All values below are estimates from a machine-learned model of what the named method would give, not calculations or measurements. Some random noise has been added.

The surrogate r2SCAN prediction for the relaxed interfacial work of separation of a layer of CuPd (110) on a substrate of Sr-terminated SrVO₃ (001) with sulfur at 13.7 atoms per nm² sandwiched between them (remark: not checked against measurements) is 0.77 J/m2.
For the relaxed adhesion energy (work per area to split the interface, minimized over which surface keeps the impurity) for MgAl₂O₄ (001) covered first with an amount of nitrogen equivalent to 0.33 ML and then with Ta (110) (remark: not checked against measurements), the surrogate r2SCAN value is 0.4 J/m2.
The impurity-modified work of separation that surrogate r2SCAN assigns to the Sr (111)/W-terminated WC (0001) boundary decorated with manganese at 3/4 monolayer coverage (remark: not checked against measurements) is 2.0 J/m2.
The surrogate r²SCAN+rVV10 value of the impurity-modified work of separation for the Rh (001)/ZnGa₂O₄ (001) boundary decorated with chlorine at 11.6 atoms per nm² (remark: this method failed a lab check: a work of adhesion's change between two substrates) is 0.8 J/m2.
For reference, the surrogate r²SCAN+rVV10 relaxed film-substrate work of separation for Pd (111) bonded to KTaO₃ (110) with manganese at 0.82 monolayer coverage in between (remark: this method failed a lab check: a work of adhesion's change between two substrates) is 1.85 J/m2.
The surrogate r²SCAN+rVV10 functional places the relaxed work of separation for the Pt (111)/Al₂SiO₅ (101) stack with fluorine at a dose of 1.1e15 cm^-2 between the layers (remark: this method failed a lab check: a work of adhesion's change between two substrates) at 1.60 J/m2.
The surrogate r2SCAN number for the relaxed interfacial work of separation of Nb (110) bonded to Ti-terminated Ti₅Si₃ (0001) with hydrogen at an areal density of 5.6 nm^-2 in between (remark: not checked against measurements) is 2.72 J/m2.
According to surrogate r2SCAN, the relaxed separation energy per unit area for the Mg (0001)/LaB₆ (111) junction incorporating a sheet density of 2.5e14 boron atoms per cm² (remark: not checked against measurements) equals 1.2 J/m2.
